ZrPoSe$_4$ (P2/m)
functional: ML-r2SCAN+rVV10 shifted to the HSE06 gap
direct absorption coefficient at 589 nm: 21.8 per μm